A fitted model's guesses for materials that may not exist.

Formula & Space group & Theory & Total (electronic + ionic) dielectric constant \\
\hline
monoclinic CsNa4B5Mo3O19 & C2 & ML-r2SCAN & 6.6 \\
orthorhombic K3VO4 & Pnma & ML-r2SCAN & 7.5 \\
Cu2AgB22P4S4O4 & C2/c & ML-r2SCAN & 8.5 \\
cubic KBaRhF6 & F-43m & ML-r2SCAN & 7.4 \\
monoclinic Zn2Si2As3P & C2 & ML-r2SCAN & 12.2 \\
monoclinic Na2Sn2O3 & Cm & ML-r2SCAN & 9.9 \\
monoclinic SrAl4Se7 & Pc & ML-r²SCAN and r²SCAN+rVV10 & 12.5 \\
YCrSnO5 & Pbam & ML-r²SCAN+U and HSE06 & 13.9 \\
rhombohedral SeO3 & R-3m & ML-r2SCAN & 14.2 \\
tetragonal K2Te & I4_1/a & ML-HSEsol & 6.31 \\
hexagonal MgPdW8O24 & P-6 & ML-r²SCAN+U and HSE06 & 27.7 \\
cubic La4Ti3CdO13 & Fm-3m & ML-r²SCAN and HSE06 & 90 \\